Estimates, from a fitted model

# ML-estimated Debye temperature [K]; ML-estimated incompressibility [GPa]; ML-estimated volume per atom [Å³]
Er5Mn3Fe: 206, 60, 22
SnBi: 144, 45.0, 31
TlSiSbO4: 252, 34.3, 16.8
Re7V3: 343, 326, 14.4
FeB5Al4: 812, 164, 9.7
Ti2.95Zr0.05SiC2: 781, 185, 12.0
Al16YMg4V2: 476, 91, 17.4
Be13Ca: 1061, 100, 9.9
TaPdNi2: 355, 220, 13.2
TlAs2: 152, 33.7, 25
TiVTaN3: 631, 295, 9.8
AlInSb2: 244, 52, 31
TaPtTe5: 166, 42.3, 27
Ca2Ti2Sb2SeF2: 258, 62, 20
SrPtP: 259, 100, 22
Rb2CoNiO4 [R-3m]: 278, 57, 16.6